Values estimated by a neural network for possibly hypothetical materials (not calculations).

We ran an ML model of the study of adsorption in HSE06 (starting from r2SCAN's structures) on the SeCo2Ge2(001) surface (space group I4/mmm) and found that its adsorption energy of S by HSE06 is 0.33 eV.